the LiGaO2(010) (β-NaFeO2 type)–Sn(100) interface was studied in ML-r2SCAN+rVV10 (remark: this method failed a lab check), where its ideal work of separation (W_sep) equals 0.85 J/m².
the Li3PO4(110) (lithiophosphate type)–Re(0001) interface was studied in ML-r2SCAN+rVV10 (remark: this method failed a lab check), where its ideal work of separation (W_sep) equals 0.65 J/m².
Within ML-r2SCAN+rVV10, CuPd(110) on Ni2B(101) (CuAl2 structure) (remark: this method failed a lab check) is found to have an ideal work of separation (W_sep) of 3.85 J/m².
Na(110) on PtCoO2(01−12) (delafossite structure) was studied in ML-r2SCAN+rVV10 (remark: this method failed a lab check), where its ideal work of separation (W_sep) equals 1.85 J/m².
RuAl(110) on C-ended Ti3AlC(001) (antiperovskite structure) was studied in ML-r2SCAN+rVV10 (remark: this method failed a lab check), where its ideal work of separation (W_sep) equals 4.06 J/m².
Au(001) on Ti2N(110) (anti-rutile structure) was studied in ML-r2SCAN+rVV10 (remark: this method failed a lab check), where its ideal work of separation (W_sep) equals 3.49 J/m².
Cu3Au(111) on KBr(110) (rock salt structure) was studied in ML-r2SCAN+rVV10 (remark: this method failed a lab check), where its ideal work of separation (W_sep) equals 0.47 J/m².
Within ML-r2SCAN+rVV10, the WSi2(101) (molybdenum disilicide type)–Rh(111) interface (remark: this method failed a lab check) is found to have an ideal work of separation (W_sep) of 4.77 J/m².